Surrogate-model predictions

Formula, System, Functional, Remark, Position of the -1/-2 level above the VBM [eV]
bulk hexagonal BN, Sr_B substitutional defect with an extra H atom between lattice sites as its nearest neighbour, estimated HSE06, shallow levels aren't counted, 4.93